The O_i defect in CaAl2TeO6 (space group C2/c, No. 15) was studied in ML-r2SCAN with HSE06 band edges (remark: further charges may be stable), where its ε(-1/0) − E_v equals 2.0 eV.
Within ML-r2SCAN, non-crystalline tantalum lutetium oxynitride (Ta0.88Lu0.12O0.952N0.952) (remark: a learned potential made the glass) is found to have a static relative permittivity of 25.
The Mg_i defect in GeSb2Br2 (space group P-3m1, No. 164) was studied in an ML model of the study of a defect (r2SCAN+rVV10, against HSE06's band edges) (remark: further charges may be stable), where its defect formation energy at mid-gap under the most favorable growth conditions equals 1.7 eV.
Within ML-HSEsol, Ba3Al2As4 (space group Pnma) is found to have an ε_s of 18.
a-Fe0.78Zr0.16P0.06 was studied in ML-r2SCAN (remark: a learned potential made the glass; the modulus is about 15% above a fully relaxed glass's), where its modulus of elasticity in tension equals 127 GPa.
Ba2PdIrO6 (space group C2/m, No. 12) was studied in ML-HSE06, where its predicted energy band gap equals 1.7 eV.
The (100) facet of Cr3C2 (space group C2/m, No. 12) was studied in ML-PBEsol, where its E_vac − E_F equals 4.6 eV.
The (331) surface of Y6Ta2AgPt2 (space group Fd-3m) was studied in ML-r2SCAN, where its E_vac − E_F equals 3.2 eV.
Within ML-r2SCAN, Ba2GaSnN (space group P21/m) is found to have an electrical resistivity at 300 K of 96 μΩ cm.
The tellurium–mercury anti-site defect pair in Hg4PoTe3 (space group P-43m, No. 215) (charge: 0) was studied in ML-r2SCAN, where its total energy change on exchanging the positions of two nearby atoms equals 2.4 eV.
non-crystalline Ge0.81Zn0.19Ox was studied in ML-r2SCAN+rVV10 (remark: a learned potential made the glass), where its mass density ρ_m equals 4.1 g/cm³.
Within ML-r2SCAN, the (130) surface of YAlGe (space group Cmcm) is found to have an E_vac − E_F of 3.9 eV.
amorphous Ni85Te15 oxide was studied in ML-r2SCAN (remark: a learned potential made the glass), where its static relative permittivity equals 13.
CoRu3As4 (space group Pmmm, No. 47) was studied in ML-r2SCAN, where its electrical resistivity at 300 K equals 26 μΩ cm.
Within ML-HSE06, non-crystalline arsenic-tellurium (25 at.% As and 75 at.% Te) (remark: a learned potential made the glass) is found to have a predicted bandgap without tail states of 1.2 eV.
Within ML-r2SCAN, BaRa2Zr3F18 (space group Fm-3m) is found to have a bulk modulus B_0 of 56 GPa.